Machine-learning estimates, not calculations

ML-r2SCAN+rVV10 run on P63/mmc Hf(10-11) on Pa-3 CuS2(110) finished: work of separation = 5.4 J/m²
ML-r2SCAN+rVV10 run on cubic Nb3Sn(100)/rock-salt TbN(100) stack (remark: this method failed a lab check: work of separation) finished: work of separation = 2.5 J/m²
ML-r2SCAN+rVV10 run on WC-type MoP(10-11)/hexagonal MgTe(10-10) stack (remark: this method failed a lab check: work of separation) finished: work of separation = 1.2 J/m²
ML-r2SCAN+rVV10 run on Pm-3m AuZn(111) on Im-3m Li(111) finished: work of separation = 2.7 J/m²
ML-r2SCAN+rVV10 run on trigonal MgI2(0001)/rhombohedral BaSiF6(10-10) stack finished: work of separation = 0.1 J/m²
ML-r2SCAN+rVV10 run on orthorhombic Pt2Ge3(001)/rhombohedral KHoS2(0001) stack (remark: this method failed a lab check: work of separation) finished: work of separation = 0.3 J/m²
ML-r2SCAN+rVV10 run on hexagonal Tc(10-10)/B2 ErMg(100) stack finished: work of separation = 3.4 J/m²
ML-r2SCAN+rVV10 run on cubic LaZn(100)/rhombohedral HgIn(10-14) stack finished: work of separation = 2.1 J/m²
ML-r2SCAN+rVV10 run on P6/mmm SrAg5(0001) on P-3m1 Sc2C(0001) finished: work of separation = 2.5 J/m²
ML-r2SCAN+rVV10 run on Im-3m Ta(100) on I4/mmm Ba2SnO4(001) (remark: this method failed a lab check: work of separation) finished: work of separation = 1.2 J/m²
ML-r2SCAN+rVV10 run on orthorhombic YSi(010)/orthorhombic SnS(100) stack (remark: this method failed a lab check: work of separation) finished: work of separation = 1.3 J/m²
ML-r2SCAN+rVV10 run on hexagonal CdSe(10-10)/trigonal HfS2(0001) stack finished: work of separation = 0.2 J/m²
ML-r2SCAN+rVV10 run on cubic ThN(110)/orthorhombic Nb2C(100) stack finished: work of separation = 4.2 J/m²
ML-r2SCAN+rVV10 run on rhombohedral AlF3(0001)/tetragonal ZnF2(101) stack finished: work of separation = 1.3 J/m²
ML-r2SCAN+rVV10 run on orthorhombic NaAlF4(010)/c-BN(100) stack finished: work of separation = 0.6 J/m²
ML-r2SCAN+rVV10 run on Cmcm Pd3S(001) on I-42d CuGaS2(101) (remark: this method failed a lab check: work of separation) finished: work of separation = 1.5 J/m²
ML-r2SCAN+rVV10 run on cubic Ir(111)/tetragonal TiAl(110) stack finished: work of separation = 5.3 J/m²
ML-r2SCAN+rVV10 run on orthorhombic SrRuO3(100)/tetragonal CuGaSe2(110) stack (remark: this method failed a lab check: work of separation) finished: work of separation = 1.4 J/m²
ML-r2SCAN+rVV10 run on orthorhombic Bi2TeO6(010)/rhombohedral RbLaO2(10-14) stack finished: work of separation = 1.2 J/m²
ML-r2SCAN+rVV10 run on cubic Mo3Si(100)/cubic NbC(100) stack finished: work of separation = 2.8 J/m²
ML-r2SCAN+rVV10 run on orthorhombic CaTi2O4(001)/trigonal IrGe4(10-11) stack finished: work of separation = 1.6 J/m²
ML-r2SCAN+rVV10 run on monoclinic NbAs2(20-1)/tetragonal Sr2ZnN2(110) stack (remark: this method failed a lab check: work of separation) finished: work of separation = 1.4 J/m²
ML-r2SCAN+rVV10 run on hexagonal CrSb(10-10)/anti-ThCr2Si2-type La2BiO2(103) stack finished: work of separation = 0.8 J/m²
ML-r2SCAN+rVV10 run on anti-ThCr2Si2-type Gd2BiO2(001)/rhombohedral RbTmS2(10-11) stack (remark: this method failed a lab check: work of separation) finished: work of separation = 1.4 J/m²